HgSSi8 in R3m, no. 160 by ML-HSE06 with spin-orbit coupling where it matters, over all directions => CBM effective mass 0.3 mₑ
TiNb(PO4)3 in R3c by ML-r²SCAN => E_form -2.7 eV/atom
Ge5Sr9 in P63/m, no. 176 by ML-r²SCAN => hole mass 1.1 mₑ
bilayer of YPS4 by ML-r2SCAN+rVV10 (remark: this method failed a lab check) => interfacial work of separation 0.22 J m⁻²
monolayer SnS2 on graphite by ML-r2SCAN+rVV10 with HSE06 band edges (remark: this method failed a lab check) => Schottky barrier height for electrons 0.2 eV
MgGeP2 (001)/K2PtCl4 (001) stack by ML-r2SCAN+rVV10 with HSE06 band edges => band offset VBM(MgGeP2) − VBM(K2PtCl4) 0.3 eV
YxBi1−xInO3 (x = 0.5)/CaHfO3 interface on a (001) PrScO3 substrate by an ML model of a dielectric-dependent hybrid with spin–orbit coupling (remark: this method failed a lab check) => band offset VBM(Y0.5Bi0.5InO3) − VBM(CaHfO3) 1.2 eV
amorphous Si68Al32 oxynitride with 14% N by ML-r2SCAN with HSE06's shift (remark: a learned potential made the glass; this method failed a lab check) => estimated Tauc-plot optical bandgap 6.0 eV
(01-1) ordered Cs0.75K2.25PuF7 surface in P-1, no. 2, from the bulk band edges by ML-r2SCAN+U => VBM depth below vacuum 5.4 eV
CaCuP in P63/mmc by ML-r²SCAN (remark: without LO-TO splitting) => highest phonon wavenumber at q = 0 (without LO–TO splitting) 306 1/cm
SiO2–SrO–Al2O3 glass (47.5 mol% SiO2, 42 mol% SrO, 10.5 mol% Al2O3) by ML-HSE (remark: a learned potential made the glass) => estimated gap with tail states 5.3 eV
(111) AlPtTa surface in Cm, no. 8 by ML-r²SCAN => surface energy per unit area 2.2 J m⁻²
amorphous Ta38Si33Mg23Y6 oxynitride with 40% N by ML-HSE (remark: a learned potential made the glass) => estimated gap with tail states 3.5 eV
Ag2BaO4Ti in P-6m2, no. 187, at T = 300 K by ML-r²SCAN => lattice thermal conductivity κ_l in the absence of isotopic disorder 3.0 W m⁻¹ K⁻¹
monolayer PdSe2 on Zn(10-10) by ML-r2SCAN+rVV10 => energy per unit area to separate the interface into unrelaxed slabs 0.5 J m⁻²
Y2HfTcN4 in P2/m by ML-r²SCAN => compression modulus 224 GPa
Lu3ONS2 in C2/m by ML-HSE => electronic part of the relative permittivity (ε_el) 5.3
SiO2–Al2O3–Y2O3 glass (71 mol% SiO2, 24.5 mol% Al2O3, 4.5 mol% Y2O3) by ML-r²SCAN (remark: a learned potential made the glass) => per-atom formation energy -3.0 eV/atom
Ti3C2Cl2 contact to ML PdS2 by ML-r2SCAN+rVV10 with HSE06 band edges (remark: this method failed a lab check) => Schottky barrier height for electrons 0.6 eV
Nb (110) coating on corundum-type In2O3 (0001) by ML-r2SCAN+rVV10 with HSE06 band edges => Schottky barrier height for electrons -0.7 eV
amorphous Si38H31Ba31 oxide by ML-r2SCAN with HSE06's shift (remark: a learned potential made the glass; this method failed a lab check) => estimated Tauc-plot optical bandgap 6.0 eV
(011) Cu2Er3Ga3 surface in Cmcm, no. 63 by ML-r²SCAN => surface energy per unit area 1.3 J m⁻²
CuAu (101) coating on ScN (001) by ML-r2SCAN+rVV10 (remark: this method failed a lab check) => ideal work of separation (W_sep) 1.4 J m⁻²
ordered AgSn0.5Ge0.5S2 in Ama2, no. 40, F substituting for S, at the allowed chemical potentials that minimize its formation energy by ML-r2SCAN+rVV10 with HSE06 band edges (remark: further charges may be stable) => formation energy (E_F = E_g/2) 1.0 eV